{"formula": "V₃Bi₂Ba₃O₁₄", "sg": "P1̄, No. 2", "xc": "ML-DFT (r2SCAN)", "electronic dielectric constant": 4.44}
{"formula": "SnMgP₁₄", "sg": "Pnma, No. 62", "case": "V_Sn defect, at the chemical potential limit most favorable to the defect", "xc": "ML-r2SCAN with HSE06 band edges", "remark": "further charges may be stable", "defect formation enthalpy with the Fermi energy at midgap [eV]": 1.45}
{"formula": "Sn₅Rh₃La₂", "sg": "Ibam, No. 72", "case": "(101) surface plane", "xc": "ML-r2SCAN+rVV10", "workfunction [eV]": 4.01}
{"formula": "yttrium disilicate", "sg": "C2/m, No. 12", "case": "Fᵢ defect", "xc": "an ML model of the study of a defect (r2SCAN, against HSE06's band edges)", "remark": "further charges may be stable", "defect formation energy for a midgap Fermi level, minimized over the allowed atomic chemical potentials [eV]": 0.46}
{"formula": "cubic ScSe(100) on a rhombohedral KLaO₂(101̄4) substrate", "xc": "ML-r2SCAN+rVV10 with HSE06 band edges", "remark": "this method failed a lab check", "φ_Bn [eV]": 0.96}
{"formula": "InNb₃Cl₈", "sg": "Cmce, No. 64", "xc": "ML-r2SCAN+rVV10", "effective mass of electrons [m0]": 13.5}
{"formula": "CaAl3Fe3PbO16", "sg": "P-1", "case": "N on O's site, in the growth that favours it most", "xc": "ML-r2SCAN with HSE06 band edges", "remark": "further charges may be stable", "defect formation enthalpy with the Fermi energy at midgap [eV]": 4.31}
{"formula": "Cu(Re) alloy at 500 K", "xc": "ML-DFT (r2SCAN)", "grain boundary segregation free energy [eV]": -0.26}
{"formula": "InCe₃S₆", "sg": "P2₁2₁2, No. 18", "case": "V_In defect, at the chemical potential limit most favorable to the defect", "xc": "ML-r2SCAN with HSE06 band edges", "remark": "further charges may be stable", "defect formation enthalpy with the Fermi energy at midgap [eV]": 1.09}
{"formula": "In₂VZr₃N₂", "sg": "P3m1, No. 156", "xc": "ML-DFT (r2SCAN)", "bulk modulus [GPa]": 138}
{"formula": "Os₂MgBaO₆", "sg": "Pnma, No. 62", "xc": "ML-hybrid DFT (HSE06)", "estimated energy band gap [eV]": 0.82}
{"formula": "MnCrTh", "sg": "P6̄2m, No. 189", "xc": "ML-DFT (r2SCAN)", "electron-phonon resistivity at 300 K [μΩ cm]": 92}
{"formula": "Zr₂IBr₅", "sg": "Amm2, No. 38", "xc": "ML-hybrid DFT (HSE06)", "estimated energy band gap [eV]": 0.70}
{"formula": "PtMg2ZnSi", "sg": "I4mm", "xc": "ML-DFT (r2SCAN)", "formation energy from the elements [eV per atom]": -0.44}
{"formula": "TiCrAgS₄", "sg": "P2/m, No. 10", "case": "V_S⁰ defect, at the S-rich extreme", "xc": "ML-r2SCAN+rVV10", "formation energy [eV]": 1.90}
{"formula": "FeZn₃Hg₈Te₁₂", "sg": "P6₃/m, No. 176", "xc": "ML-r2SCAN+rVV10", "formation energy from the elements [eV per atom]": -0.19}